Calculated results with some random noise added

approximate HSE06 hybrid DFT gives a defect pair of interstitial Li and Cu on the Zn site in wurtzite ZnO (P63mc) a (+1/0) charge transition level below the CBM of 0.89 eV.